Machine-learning estimates, not calculations

## Fm-3m NaBr(110) on I-42d CuGaS2(101)
surrogate r2SCAN+rVV10 results
work of separation (WoS): 0.5 J/m²

## Pm-3m SrMg(111) on an Imma BaAg2(011) substrate
surrogate r2SCAN+rVV10 results
work of separation (WoS): 1.1 J/m²